Machine-learning estimates for real and hypothetical materials.

Formula	Space group	Case	Method	Remark	Result
magnesium phosphorus titanium oxide glass (P/(Mg+P+Ti) = 0.19, Ti/(Mg+P+Ti) = 0.13)	-	-	ML-r2SCAN+rVV10	a learned potential made the glass	E 108 GPa
Hf1 Li3 Ni4	P4/mmm	-	ML-DFT (r2SCAN)	-	plasma energy 4.17 eV
Ca2Hf11Ge3O30	Pnc2	(010) surface	ML-DFT (r2SCAN)	-	surface energy γ 1.32 J/m2
As1 Ge1 Zn3(100)	Pm3̄m	-	ML-DFT (r2SCAN)	-	surface energy γ 0.40 J/m2
LiOH(001)/SrBi₂Ta₂O₉(100)	-	-	ML-r2SCAN+rVV10 with HSE06 band edges	-	valence band step from the substrate to the film 0.25 eV
Fe2 Ir1 S3 Sb3	P1	-	ML-DFT (r2SCAN)	-	r2SCAN-calculated ε_inf 19.9
film of HfSi on AlGaN₂(0001̄)	-	-	ML-DFT (r2SCAN)	-	interfacial energy σ 0.50 J/m2
film of Zr₃Au on Cd₂SeTe(110)	-	-	ML-DFT (r2SCAN)	-	interfacial energy σ -0.11 J/m2